Approximate values from a learned model for possibly hypothetical materials (not simulated directly).

When amorphous In3Sb75Se22 is calculated with ML-r2SCAN with HSE06's shift (remark: a learned potential made the glass; this method failed a lab check), the predicted Tauc gap is 0.27 eV.
We ran ML-r2SCAN+rVV10 on SiC$_{0.471}$ glass (ρ = 2.512 g/cm³) (remark: a learned potential made the glass) and found that its Young's modulus is 173 GPa.
We ran ML-HSE06 on the (011) monoclinic As1 Cs1 Se2 surface (P2$_1$/c) (from the bulk band edges) and found that its ionization potential is 4.70 eV.
When glassy ZrCo (atomic ratio Zr:Co = 52:48, ρ = 2.137 g/cm³) is calculated with ML-r2SCAN+rVV10 (remark: a learned potential made the glass), the formation energy is -0.01 eV/atom.
When Al$_{21.2}$In$_{16}$Ga$_{2.8}$O$_{60}$ glass is calculated with ML-r2SCAN (remark: a learned potential made the glass), the static dielectric constant is 11.6.
When the GaP$_{0.0625}$As$_{0.9375}$–Al$_{0.25}$Ga$_{0.75}$As$_{0.375}$P$_{0.625}$ heterointerface, strained to GaAs (001) is calculated with ML-HSE06 + SOC (remark: this method failed a lab check), the electron barrier from the first layer into the second is 0.12 eV.
We ran ML-r2SCAN+U+rVV10 on the (10-1) monoclinic O4 Se1 Sr1 surface (P2$_1$/c) and found that its surface energy is 0.58 J/m².
When hexagonal Rh2 Y1 (P6/mmm) is calculated with ML-HSE06, the predicted band gap is 0.00 eV.
When an amorphous SiO$_2$/HfO$_2$ stack with an oxide layer whose cations are 75% neodymium and 25% molybdenum is calculated with ML-r2SCAN (remark: a learned potential made the glass; this method failed a lab check; the HfO2 is largely crystalline), the threshold shift is -0.445 V.
We ran ML-r2SCAN on orthorhombic Co3 Cr2 Ge10 Sn1 (Cmcm) and found that its energy of formation is 0.05 eV per atom.
When Si$_{21.6}$Al$_{7.4}$Ta$_{4.7}$O$_{66.2}$ glass is calculated with ML-r2SCAN (remark: a learned potential made the glass), the formation energy is -2.94 eV/atom.
We ran ML-r2SCAN on monoclinic Ge2 O6 Si1 (C2/c) and found that its bulk modulus is 26.5 GPa.
When the (010) surface of RbY(SO3)2 (P-1) is calculated with ML-r2SCAN, the ionization potential is 5.87 eV.
We ran ML-r2SCAN on the (10-14) rhombohedral Ag1 O1 P1 Th1 surface (R-3m) and found that its ionization potential is 4.03 eV.
We ran ML-r2SCAN+D3 on SiSbSe glass (atomic ratio Si:Sb:Se = 19:5:76) (remark: a learned potential made the glass) and found that its predicted gap without tail states is 1.82 eV.
We ran ML-HSE06 + SOC on the AlP$_{0.4375}$As$_{0.5625}$–Ga$_{0.6875}$Al$_{0.3125}$P heterointerface, strained to Al$_{0.4375}$Ga$_{0.5625}$P (001) (remark: this method failed a lab check) and found that its electron barrier from the first layer into the second is 0.37 eV.
When monoclinic Fe2 Mn1 O5 (Cc) is calculated with ML-r2SCAN+U, the shear modulus is 93 GPa.
We ran ML-r2SCAN+rVV10 on Pnnm OsSb2(010) on I4/mmm Ba2HfS4(001) (remark: this method failed a lab check) and found that its work of separation is 0.48 J/m².
We ran ML-HSE06 + SOC on the Cd$_{0.3125}$Zn$_{0.6875}$Se–Hg$_{0.125}$Zn$_{0.5625}$Cd$_{0.1875}$Mg$_{0.125}$Se heterointerface, strained to In$_{0.5}$Al$_{0.5}$As (001) (remark: this method failed a lab check) and found that its electron barrier from the first layer into the second is -0.13 eV.
When Ni(110) [Fm-3m]/InF$_3$(11-20) [R-3c], lattice match 2 is calculated with ML-r2SCAN+rVV10 with HSE06 band edges (remark: this method failed a lab check), the electron barrier is 1.08 eV.
We ran ML-r2SCAN on a dilute Sn solute in Fe (Fm-3m) and found that its heat of solution from its element is 0.82 eV.
When a crystalline Ru$_3$Al gate on Al$_2$O$_3$, with 7 interfacial O atoms per nm² is calculated with ML-r2SCAN (remark: a learned potential made the glass), the unrelaxed work of separation is 2.02 J/m².
When crystalline MoTaN2 on amorphous SiO2 is calculated with ML-r2SCAN (remark: a learned potential made the glass), the unrelaxed work of separation is 0.70 J/m².
When monoclinic Br1 C13 Cu18 N1 O1 (P2$_1$) is calculated with ML-HSE06, the predicted band gap is 0.19 eV.